Estimated by a model fitted to DFT

Compound, Functional, Remark, Work of separation [J/m²]
ScB12(110) grown on CeO2(110), surrogate r²SCAN+rVV10, this method failed a lab check: work of separation, 2.73
I4/mmm WSi2(101) on Pnma Sr2Sn(001), surrogate r²SCAN+rVV10, this method failed a lab check: work of separation, 1.64
YF3(010) grown on cubic C(111), surrogate r²SCAN+rVV10, -, 0.27
LiGa(110) grown on La2Zr2O7(110), surrogate r²SCAN+rVV10, this method failed a lab check: work of separation, 0.8
PtIn2(111) grown on TiO2(112) [I4_1/amd], surrogate r²SCAN+rVV10, this method failed a lab check: work of separation, 0.62
ScAl3(110) grown on Li2Te(111), surrogate r²SCAN+rVV10, this method failed a lab check: work of separation, 0.71
Co2MnSi(110) grown on SnO2(110), surrogate r²SCAN+rVV10, this method failed a lab check: work of separation, 1.69
CdTe(100) grown on CuGaO2(01-12), surrogate r²SCAN+rVV10, -, 0.41
I4/mcm Ta2Ni(211) on Fm-3m Pd(110), surrogate r²SCAN+rVV10, -, 5.67
Y3Ge5(001) grown on V3B2(100), surrogate r²SCAN+rVV10, -, 3.49
ZrC(100) grown on Pt(111), surrogate r²SCAN+rVV10, -, 3.56
CrSb(10-10) grown on Cs2O(0001), surrogate r²SCAN+rVV10, this method failed a lab check: work of separation, 0.47